Estimates, from a fitted model

# ML-estimated volume per atom [Å³ per atom]; ML-estimated indentation hardness [HV]; ML-estimated thermal conductivity [W/(m K)]; ML-estimated enthalpy of formation [eV atom⁻¹]; ML-estimated melting point [kelvin]
Gd2NiIrO6, 11.74, 1008, 4.19, -2.45, 1817
Ca3SiBr2O4, 17.79, 333, 2.39, -3.14, 1714
KYb(AsS3)2, 24.4, 181, 1.09, -0.90, 930
Ca2GeSe4, 27.6, 232, 1.48, -1.41, 1312
LaSb20Cr2, 27.6, 198, 4.27, -0.15, 885
Nd3Se10SnTl5Zr, 28.2, 150, 0.433, -1.20, 1248
BaB12, 8.99, 3570, 40.1, -0.26, 2542
In0.1Sc0.9F3, 16.05, 288, 5.8, -4.11, 1657
MgGe6O5N2H4, 13.64, 470, 3.06, -1.01, 829
K4AgP2S9, 26.3, 123, 0.79, -0.89, 825
CuH8P4Br2O2, 14.55, 188, 1.64, -0.46, 429
ErNi3CoIn, 14.85, 551, 17.1, -0.36, 1314
Sr2SO3MnP, 16.38, 457, 1.89, -2.59, 1735
KEuVSe4, 27.5, 159, 0.90, -1.34, 1100
Cs2B3ZnSb3O14, 13.78, 637, 1.98, -2.12, 1407
BaSn(AsO4)2, 15.05, 437, 3.75, -2.01, 1521